TiTeWO₇ (space group Pmm2) / ML-DFT-HSE06 / electronic part of the relative permittivity (ε_el) 4.82
Np₅S₇ (space group P2₁/m) / ML-DD-r2SCANH with spin-orbit coupling / predicted VBM–CBM gap 0.60 eV